Machine-learning estimates, not calculations

| Compound | Case | Theory | Energy barrier for diffusion (excluding formation) [eV] |
|---|---|---|---|
| bixbyite Y2O3 | Ti(i) in charge state +3 | ML-predicted r2SCAN | 1.93 |